Neural-network predictions for real and hypothetical materials:

Calculations on a-Ge0.49Y0.3Mg0.21O1.64 with ML-r²SCAN (remark: a learned potential made the glass) yield an energy of formation per atom of -2.74 eV atom⁻¹.